Rough figures, taken from calculations and perturbed at random

m-HfO2, Nb_Hf-S_O pair; approximate HSE06 (remark: Nb_Hf–S_O(+7) may not be converged; a level of Nb_Hf–S_O may be missing); transition level below conduction band (+7/+5) 5.18 eV
theta-Al2O3, Hf_Al-H_i pair; approximate HSE06; transition level below conduction band (+2/0) 3.19 eV